ML-r2SCAN predicts that Mg6TiO8 (magnesium titanium oxide) (space group Cmcm, #63) has a shear modulus μ of 110 GPa. ML-r2SCAN gives TaMn2Ru intermetallic (space group Cmcm, #63) a shear modulus μ of 86 GPa. ML-r2SCAN predicts that NiRhSi2 (nickel rhodium silicide) (space group P4mm, #99) has a shear modulus μ of 85 GPa. ML-r²SCAN+U predicts that Er2AgNi2V2O8(AsO4) (space group Ibca, #73) has a shear modulus μ of 57 GPa. ML-r2SCAN predicts that Ti8Al7B3Pt (space group P6/mmm, #191) has a shear modulus μ of 108 GPa. ML-r²SCAN+rVV10 predicts that HgZn6O7 (mercury zinc oxide) (space group R3, #146) has a shear modulus μ of 31 GPa. ML-r²SCAN+rVV10 gives LiInO3 (lithium indium oxide) (space group R-3, #148) a shear modulus μ of 37 GPa. ML-r²SCAN+U predicts that LiSr(PO4)Cl (space group P-1, #2) has a shear modulus μ of 23 GPa.